## CuNiF5 [C2/c], Cu and Ni on each other's sites, charge: 0
ML-DFT (r2SCAN) results
E$_{f}$ (close antisite pair): 0.59 eV

## Na6Ca8Mg2NF23 [Immm]
ML-DFT (r2SCAN) results
E$_{form}$: -3.57 eV per atom

## P42/mnm MgF2(101) on I-43d Cu15Si4(110)
ML-r2SCAN+rVV10 results
remark: this method failed a lab check
work per unit area to separate the interface into two free surfaces: 0.67 J/m^2

## Cs2Sb4O9 [I-42d], neutral O vacancy, O-rich
ML-DFT (r2SCAN) results
formation energy E$_{f}$: 2.33 eV

## a-TiO$_{1.71}$N$_{0.19}$/GaAs interface
ML-r2SCAN with hybrid band edges results
remark: a learned potential made the glass; this method failed a lab check
ΔE$_{c}$ (Ti$_{1}$O$_{1.71}$N$_{0.19}$ relative to GaAs): 0.42 eV

## BaZn$_{2}$As$_{2}$ (01$\bar{1}$2) surface [P$\bar{3}$m1]
ML-r2SCAN+rVV10 results
surface formation energy: 0.63 J/m^2

## CaBiSe$_{2}$F [Pmc2$_{1}$]
ML-r2SCAN and r2SCAN+rVV10 results
ε(0): 45.9

## β-Ga$_{0.5}$Al$_{1.5}$O$_{3}$/β-Al$_{0.25}$In$_{0.25}$Ga$_{1.5}$O$_{3}$ heterojunction on a (010) β-AlGaO$_{3}$ substrate
an ML model of a dielectric-dependent hybrid with spin–orbit coupling results
remark: this method failed a lab check
valence band offset of β-Al$_{1.5}$Ga$_{0.5}$O$_{3}$ with respect to β-Al$_{0.25}$In$_{0.25}$Ga$_{1.5}$O$_{3}$: -0.20 eV